Estimated by a model fitted to DFT

formula; functional; remark; W_sep [J/m^2]
tetragonal Ni₂B (211)/tetragonal TiAlN₂ (001) [rock salt (100)]; ML-r2SCAN+rVV10; -; 3.02
cubic Ir (110)/cubic KMgF₃ (100); ML-r2SCAN+rVV10; this method failed a lab check: work of separation; 0.68
rhombohedral Al₄C₃ (0001)/rhombohedral CdCl₂ (0001); ML-r2SCAN+rVV10; -; 0.27
I4/mmm In(110) on P4/nbm BaAl2Te4(100); ML-r2SCAN+rVV10; this method failed a lab check: work of separation; 0.28